# Learned estimates of DFT results (not first-principles results)

Calculations on amorphous Ge–Ga–O (23.9 at.% Ge, 11.3 at.% Ga and 64.8 at.% O) with ML-r2SCAN+rVV10 (remark: a learned potential made the glass) yield a formation energy of -1.77 eV atom⁻¹.
With ML-r2SCAN+rVV10, we obtain for amorphous Si17B12Se71 (remark: a learned potential made the glass) a formation energy of -0.31 eV atom⁻¹.
With ML-r2SCAN+rVV10, we obtain for amorphous La–Zr–Hf–O (13.5 at.% La, 13.2 at.% Zr, 8.9 at.% Hf and 64.4 at.% O) (remark: a learned potential made the glass) a formation energy of -3.74 eV atom⁻¹.
With ML-r2SCAN+rVV10, we obtain for amorphous In68Ge32 oxide (remark: a learned potential made the glass) a formation energy of -1.78 eV atom⁻¹.
Calculations on amorphous Ba–Al–Ca–Si–O (17.6 at.% Ba, 12.3 at.% Al, 8.4 at.% Ca, 5.7 at.% Si and 55.9 at.% O) with ML-r2SCAN+rVV10 (remark: a learned potential made the glass) yield a formation energy of -3.21 eV atom⁻¹.
With ML-r2SCAN+rVV10, we obtain for amorphous Co52Si39Hf9 oxide (remark: a learned potential made the glass) a formation energy of -2.54 eV atom⁻¹.
Calculations on amorphous Si–Ba–Hf–O (14.2 at.% Si, 11.9 at.% Ba, 11.2 at.% Hf and 62.7 at.% O) with ML-r2SCAN+rVV10 (remark: a learned potential made the glass) yield a formation energy of -3.35 eV atom⁻¹.
With ML-r2SCAN+rVV10, we obtain for amorphous Ti67Ga33 oxide (remark: a learned potential made the glass) a formation energy of -2.92 eV atom⁻¹.